## RhAlOS2 in P6_3/mmc, evaluated at temperature T = 300 K
ML-r²SCAN+rVV10 results
median phonon lifetime (heat-carrying modes): 24.3 ps

## Li2Mg2Zn7Ni6 in I-4m2
ML-r2SCAN results
hyperbolic window width: 0.000 eV

## Er4In6Sn3W3S2O36 in P1
ML-r2SCAN results
Debye temperature T_D: 419 K

## BaPdO2 in C2
ML-HSE06 results
predicted electronic band gap E_g with SOC included: 2.71 eV

## amorphous Se29Si55Te16
ML-r²SCAN+rVV10 results
remark: a learned potential made the glass
mean bond distance: 2.386 Å

## MgTiNbSi2AgAs3 in P4/nmm
ML-r2SCAN results
elastic constant C66: 90.3 GPa

## Mg2CuAl in P4mm
ML-r2SCAN results
hyperbolic window width: 0.000 eV

## BaRh5In2 in Immm
ML-r2SCAN results
Im ε_inter at ħω = 1 eV: 46.3

## Na2Te4O9 in P2_1/c
ML-r2SCAN results
predicted electronic band gap E_g with SOC included: 3.53 eV

## Sr3Al2WO9 in P-3m1
ML-r2SCAN results
predicted direct-gap volume deformation potential a_V: 1.17 eV

## La2Mg15Mn3Pt3 in R-3m
ML-r2SCAN results
best-axis ρλ: 24.6 ×10⁻¹⁶ Ω m²

## Tl4BeAl4Si2S13 in I-4c2, phosphorus-for-sulfur substitution (PS)
ML-r²SCAN, against HSE06's band edges results
min(E_T − E_V, E_C − E_T) for the deepest defect level: 0.92 eV